Within ML-r2SCAN, amorphous Co–Y–N (77 at.% Co, 10 at.% Y and 13 at.% N) (remark: a learned potential made the glass) is found to have a mean bond length of 2.56 Å.
Within ML-r2SCAN+rVV10, amorphous BSiYOx (B:Si:Y = 46:40:14) (remark: a learned potential made the glass) is found to have a mean bond length of 1.69 Å.
Within ML-r2SCAN, amorphous Si74B17Hf9 (remark: a learned potential made the glass) is found to have a mean bond length of 2.44 Å.
amorphous YTiTaOx (Y:Ti:Ta = 35:34:31) was studied in ML-r2SCAN+rVV10 (remark: a learned potential made the glass), where its mean bond length equals 2.10 Å.
Within ML-r2SCAN+rVV10, amorphous Si56Zr22Co22 oxide (remark: a learned potential made the glass) is found to have a mean bond length of 1.83 Å.
amorphous N34C40Si23H3 at 2.848 g/cm³ was studied in ML-r2SCAN+rVV10 (remark: a learned potential made the glass), where its mean bond length equals 1.62 Å.
amorphous Si-Ta-O-N (cation ratio Si:Ta = 94:6, N/(N+O) = 0.05) was studied in ML-r2SCAN+rVV10 (remark: a learned potential made the glass), where its mean bond length equals 1.65 Å.
Within ML-r2SCAN+rVV10, amorphous Si–N–O–H (45 at.% Si, 18 at.% N, 15 at.% O and 22 at.% H, 2.185 g/cm3) (remark: a learned potential made the glass) is found to have a mean bond length of 1.90 Å.
amorphous TaTiTeOx (Ta:Ti:Te = 68:20:12) was studied in ML-r2SCAN+rVV10 (remark: a learned potential made the glass), where its mean bond length equals 1.95 Å.
amorphous SiCN (atomic ratio Si:C:N = 18:67:15, 2.626 g/cm3) was studied in ML-r2SCAN+rVV10 (remark: a learned potential made the glass), where its mean bond length equals 1.60 Å.
Within ML-r2SCAN, Ti–Co–P glass (36 at.% Ti, 33 at.% Co and 31 at.% P) (remark: a learned potential made the glass) is found to have a mean bond length of 2.61 Å.
amorphous Ti–Ge–Sb (48 at.% Ti, 34 at.% Ge and 18 at.% Sb) was studied in ML-r2SCAN+rVV10 (remark: a learned potential made the glass), where its mean bond length equals 2.71 Å.
Within ML-r2SCAN+rVV10, amorphous Ca-Si-O-N (cation ratio Ca:Si = 53:47, N/(N+O) = 0.37) (remark: a learned potential made the glass) is found to have a mean bond length of 2.16 Å.
Within ML-r2SCAN+rVV10, amorphous SiCN (atomic ratio Si:C:N = 48:34:18, 2.716 g/cm3) (remark: a learned potential made the glass) is found to have a mean bond length of 1.88 Å.
Within ML-r2SCAN+rVV10, amorphous Si74Ga17Al9 oxide (remark: a learned potential made the glass) is found to have a mean bond length of 1.67 Å.
amorphous Sn–Ge–Se–S (12 at.% Sn, 4 at.% Ge, 47 at.% Se and 37 at.% S) was studied in ML-r2SCAN+rVV10 (remark: a learned potential made the glass), where its mean bond length equals 2.36 Å.